Estimates for ideal, clean interfaces

Compound & Functional & Remark & W_sep [J m⁻²] \\
\hline
Ga(010) on CaO(110) (rock salt structure) & ML-predicted r2SCAN+rVV10 & this method failed a lab check: a work of adhesion's change between two substrates & 1.52 \\
SrMg(110)/Nb₄AlC₃(0001) junction & ML-predicted r2SCAN+rVV10 & - & 2.22 \\
C2/m TaTe2(20-1) on Im-3m Ta(100) & ML-predicted r2SCAN+rVV10 & - & 2.25 \\
Pd(100)/TlSbTe₂(011̄2) junction & ML-predicted r2SCAN+rVV10 & this method failed a lab check: work of separation & 2.53 \\
Co(0001) on a GaN(101̄0) (wurtzite structure) substrate & ML-predicted r2SCAN+rVV10 & this method failed its lab check & 2.42 \\
Y(0001) on S-ended Ti2SC(0001) (211 MAX structure) & ML-predicted r2SCAN+rVV10 & this method has passed no lab check, and failed one on pairs that react & 3.51 \\
P63/mmc NiAs(10-10) on Pm-3m YPt3(110) & ML-predicted r2SCAN+rVV10 & - & 2.88 \\
ErAs(100)/Ti₃InN(110) junction & ML-predicted r2SCAN+rVV10 & - & 2.59 \\
Fd-3m LuRh2(100) on P-6m2 NbN(10-10) & ML-predicted r2SCAN+rVV10 & - & 2.79 \\
Cu(111) on a Bi₂O₃(1̄01) (bismite structure) substrate & ML-predicted r2SCAN+rVV10 & this method failed a lab check: a work of adhesion's change between two substrates & 0.87 \\
Mo₂C(010)/AlF₃(011̄2) junction & ML-predicted r2SCAN+rVV10 & this method failed a lab check: work of separation & 1.27 \\
Fm-3m NbC(100) on Cmcm Fe3Al2Si4(021) & ML-predicted r2SCAN+rVV10 & - & 2.76 \\